| compound | symmetry | system | theory | remark | result |
|---|---|---|---|---|---|
| Ti8AlGa3Sb4O32 | Pmn21 | - | ML-r²SCAN | - | K0 211 GPa |
| Bi(0001) on YAlO3(100) (orthorhombic perovskite structure) | - | - | ML-r2SCAN+rVV10 | this method failed a lab check | reversible work per unit area to separate the interface into two free surfaces 0.4 J/m^2 |
| ZrGa2 on 3C-SiC(110) | - | - | ML-r2SCAN with HSE06 band edges | this method failed a lab check | Ec − EF at the interface 0.6 eV |
| Hf6PSn2 | P-62m | (11-20) surface | ML-BEEF-vdW, on RPBE's structures | - | E_ads(Cl) from BEEF-vdW -2.9 eV |
| amorphous Ge7Ga8Te5Se80 | - | - | an ML model of a learned potential | - | specific mass 4.3 g cm⁻³ |
| AlAs/Zn₀.₇₅Cd₀.₂₅S₀.₈₁₂₅Te₀.₁₈₇₅ heterojunction, coherently strained to (001)-oriented GaAs | - | - | ML-HSE06 + spin-orbit coupling | this method failed a lab check | valence band discontinuity ΔEv (positive if higher in the first layer) 0.4 eV |
| NaNbO₂(FeO₃)₂·H₂O | P2₁, monoclinic | - | ML-r2SCAN+rVV10 | - | effective mass of electrons 8 m_0 |
| Y₄GeSe₃ | I4/mmm, tetragonal | neutral germanium vacancy, under germanium-rich conditions | ML-r²SCAN | - | defect formation enthalpy ΔHf 3.3 eV |
| BiPtMn | P4/nmm, tetragonal | - | ML-r²SCAN | - | K0 95 GPa |
| AuPtBa₂N (100) | P4/mmm, tetragonal | - | ML-r2SCAN+rVV10 | - | vacuum work function 2.4 eV |
| PdFeSe₄ | P1, triclinic | - | ML-r2SCAN+rVV10 | without LO-TO splitting | highest-frequency Γ mode without LO–TO splitting 277 cm^-1 |
| Zn₀.₁₂₅Mg₀.₈₇₅S₀.₈₇₅Se₀.₁₂₅/Ge heterojunction, coherently strained to (110)-oriented Ge | - | - | ML-HSE06 + spin-orbit coupling | this method failed a lab check | valence band discontinuity ΔEv (positive if higher in the first layer) -2.5 eV |